Crystal & Space group & System & Method & Remark & Result \\
\hline
YReSi & P4/nmm, no. 129 & one rhenium and one silicon atom with their lattice sites swapped, charge: 0 & ML-DFT-r2SCAN & - & site-exchange energy for two neighboring atoms 3.4 eV \\
Mg3Al gate on amorphous zirconia & - & - & ML-DFT-r2SCAN & a learned potential made the glass & unrelaxed interfacial separation energy per unit area 2.0 J/m² \\
Si2SnGe10Te & P-1, no. 2 & - & ML-DFT-r2SCAN & - & me* 0.22 mₑ \\
Ni3FeGe6 & I4/mmm, no. 139 & - & ML-r2SCAN, quasi-harmonic to first order & - & average linear CTE at 300 K (r2SCAN) 14 ×10⁻⁶ K⁻¹ \\
NaC2N3 & P3121 & - & ML-r2SCAN+rVV10 & - & K0 26 GPa \\
a-Si–S (10 at.% Si and 90 at.% S) & - & - & ML-r2SCAN with HSE06's shift & a learned potential made the glass; this method failed a lab check & estimated Tauc gap 2.5 eV \\
Fr2RbMg2Cl7 & I4/mmm, no. 139 & - & ML-DFT-HSE06 & - & estimated band-gap energy 6.0 eV \\
interface of InGaAs (43.75% In) with Zn0.125Mg0.875S0.75Te0.25 on InAs(001) & - & - & ML-HSE06+SOC & this method failed a lab check & valence band offset ΔEv (positive if lower in the second layer) 1.1 eV \\
orthorhombic germanium selenide (001)/M-GdNbO4 (010) junction & - & - & ML-r2SCAN+rVV10 with HSE06 band edges & 4f levels left out & valence band offset ΔEv (positive if lower in the substrate) 3.3 eV \\
Cs2RbK6P3 & Pmmn, no. 59 & substitutional iron impurity at the cesium site & ML-DFT-HSE06 & further charges may be stable & (0/-) level relative to the valence band maximum 1.4 eV \\
Na15TlV7Fe2Br36 & C2/c, no. 15 & - & ML-r2SCAN+U+rVV10 & - & mh* 15 mₑ \\
Cs2Li2ThPaSe6 & P21/c, no. 14 & - & ML-r2SCAN+rVV10 & - & estimated band-gap energy 0.7 eV \\
SrCo2(PO4)2 & R-3 & neutral Sr vacancy, Sr-rich & ML-r2SCAN+U & - & formation energy E_f 9.4 eV \\
LaPd3/silicon (111) & - & - & ML-DFT-r2SCAN & - & interfacial energy -0.2 J/m² \\
IrSbSe & P213 & N on Se's site, in the growth that favours it most & ML-r2SCAN with HSE06 band edges & further charges may be stable & defect formation energy with EF halfway between the VBM and CBM 3.8 eV \\
Ba2GaHSb4O14 & P63, no. 173 & - & ML-DFT-HSE06 & - & electronic dielectric constant 3.4 \\
cubic vanadium dihydride (110)/hexagonal manganese telluride (10-10) interface & - & - & ML-r2SCAN+rVV10 with HSE06 band edges & this method failed a lab check & n-SBH 0.7 eV \\
PbLaGaS4 & P21/m, no. 11 & - & ML-DFT-r2SCAN & - & static dielectric constant 31 \\
interface of β-AlIn0.25Ga0.75O3 with β-Al1.25In0.25Ga0.5O3 on β-AlGaO3(010) & - & - & an ML model of a dielectric-dependent hybrid+SOC & this method failed a lab check & valence band offset ΔEv (positive if lower in the second layer) 0.1 eV \\
K2LaSb3O10 & Pnn2, no. 34 & - & ML-DFT-r2SCAN & without LO-TO splitting & highest phonon wavenumber at q = 0 (without LO–TO splitting) 809 cm-1 \\
GdZr2 & Fd-3m, no. 227 & - & ML-DFT-r2SCAN & - & shear modulus G 30 GPa \\
amorphous SiO2/HfO2 stack with an oxide layer whose cations are 75% lanthanum and 25% lithium & - & - & ML-DFT-r2SCAN & a learned potential made the glass; this method failed a lab check; the HfO2 is largely crystalline & shift in threshold voltage -0.74 V \\
melilite-type Y2Be2GeO7 & - & - & ML-DFT-r2SCAN & - & estimated band-gap energy 5.3 eV \\
SmPdSi & Pnma, no. 62 & - & ML-DFT-r2SCAN & - & K0 112 GPa \\
LiVTe2 & P-3m1, no. 164 & one lithium and one vanadium atom with their lattice sites swapped, charge: 0 & ML-DFT-r2SCAN & - & site-exchange energy for two neighboring atoms 0.8 eV \\
P63/mmc Na3As(0001) on Pnma GeSe(100) & - & - & ML-r2SCAN+rVV10 with HSE06 band edges & - & valence band offset ΔEv (positive if lower in the substrate) 0.3 eV \\
Lu4CuGa12 & Im-3m, no. 229 & - & ML-DFT-r2SCAN & - & K0 86 GPa \\
amorphous Fe33Co45B9Nb13 & - & - & ML-DFT-r2SCAN & a learned potential made the glass & material density 8.2 g/cc \\
Ag16Si7ReTe8S16 (100) & Fmm2, no. 42 & - & ML-r2SCAN+rVV10 & - & surface energy γ 0.4 J/m² \\
a-Ti0.49Si0.33La0.18O1.91 & - & - & ML-DFT-r2SCAN & a learned potential made the glass & formation energy -3.1 eV per atom \\
CuZn(110) on HfSiO4(101) (zircon structure) & - & - & ML-r2SCAN+rVV10 with HSE06 band edges & - & n-SBH 3.5 eV \\
AgZnSn2As4 & I-4, no. 82 & - & ML-DFT-r2SCAN & - & K0 60 GPa \\